ML estimates for real and hypothetical materials (not first-principles results)

With ML-DFT-r2SCAN, we obtain for the (10-10) facet of O13 Si3 Y5 [P63/m, No. 176] a predicted surface bandgap E_g of 0.17 eV. With ML-DFT-r2SCAN, we obtain for the (301) surface of BaCu2O4 [Pmna] a predicted surface bandgap E_g of 0.56 eV. With ML-DFT-r2SCAN, we obtain for the (20-3) surface of InAlF4 [Cc] a predicted surface bandgap E_g of 2.73 eV. With ML-DFT-r2SCAN, we obtain for the (111) surface of RbBaZrNbO6 [F-43m] a predicted surface bandgap E_g of 2.30 eV. Calculations on the (001) facet of As3 Hg1 Li2 P1 [P4212, No. 90] with ML-r2SCAN+rVV10 yield a predicted surface bandgap E_g of 1.19 eV. Calculations on the (10-2) facet of Eu1 F1 Mo1 O4 [P21/c, No. 14] with ML-DFT-r2SCAN yield a predicted surface bandgap E_g of 0.67 eV. Calculations on the (001) surface of CaIrO4 [C2/c] with ML-DFT-r2SCAN yield a predicted surface bandgap E_g of 0.19 eV. With ML-DFT-r2SCAN, we obtain for the (103) surface of Ag2GaBS4 [I-4] a predicted surface bandgap E_g of 1.64 eV. Calculations on the (111) facet of O2 P1 [C2/c, No. 15] with ML-DFT-r2SCAN yield a predicted surface bandgap E_g of 3.35 eV. With ML-r2SCAN+rVV10, we obtain for the (111) facet of O2 Ti1 [C2/m, No. 12] a predicted surface bandgap E_g of 2.99 eV. With ML-DFT-r2SCAN, we obtain for the (110) facet of Ni2 O4 Sn1 [Imma, No. 74] a predicted surface bandgap E_g of 1.19 eV. With ML-r2SCAN+rVV10, we obtain for the (110) facet of Al1 Cs1 S2 [C2/c, No. 15] a predicted surface bandgap E_g of 3.79 eV. With ML-DFT-r2SCAN, we obtain for the (010) surface of Li2WO4·H2O [Pna21] a predicted surface bandgap E_g of 5.05 eV. Calculations on the (101) facet of Cu3 Nb1 O4 [P2/c, No. 13] with ML-DFT-r2SCAN yield a predicted surface bandgap E_g of 0.90 eV. With ML-r2SCAN+rVV10, we obtain for the (001) surface of CsCuS [Cmcm] a predicted surface bandgap E_g of 1.49 eV. Calculations on the (11-20) facet of Cs3 Np1 Se8 Y3 [R-3m, No. 166] with ML-DFT-r2SCAN yield a predicted surface bandgap E_g of 1.17 eV.